All results below come from a machine-learned surrogate that estimates what the named method would give; none is a calculation or measurement. Some random noise has been added.

Using ML-estimated HSE06, we find that the binding energy (positive if they attract) (between neutral defects) for the Bi_{Si}–Au_{i} center in diamond cubic Si (Fd-3m) is 0.68 eV.
Based on ML-estimated HSE06, the pairing energy (> 0 is attractive) for neutral defects for P on Y's site next to interstitial Ru in cubic Y2O3 (Ia-3) is estimated at 3.3 eV.
System: O on Si's site next to Pd on Si's site in diamond cubic Si (Fd-3m); functional: ML-estimated HSE06; binding energy E_b for neutral defects (positive means attraction): 1.97 eV.
Applied to the Sb(0001)/ZnO(10-10) stack with 5.0 boron atoms per square nanometre between the layers (remark: not checked against measurements), ML-estimated r2SCAN gives the work of separation (relaxed separated slabs minus the joined interface, per unit area, with the impurity on its preferred side) as about 0.41 J m⁻².
At the ML-estimated HSE06 level, the complex binding energy for neutral pair from neutral constituents (positive if bound) for a pair made of Ru at an interstitial site and As on the F site (Ru_{i}–As_{F}) in fluorite CaF2 is 5.8 eV.
In the ML-estimated HSE06 description of a complex of an interstitial vanadium atom and a Be substitutional in germanium, the binding energy (positive if they attract) (between neutral defects) is 1.8 eV.
The ML-estimated HSE06 result for the neutral-interstitial binding energy of an extra zinc atom between lattice sites bound to a dopant-vacancy complex of composition B3V in diamond cubic Si is 4.44 eV.
The ML-estimated HSE06 functional places the binding energy of the complex for neutral pair from neutral constituents (positive = bound) for the Zr_i-Nb_i associate in Si-I at about 1.2 eV.
If you need the pair binding energy for neutral pair from neutral constituents (energy released on pairing) for Cr on Si's site next to interstitial W in ZrSiO4 (I41/amd), ML-estimated HSE06 gives 5.26 eV.
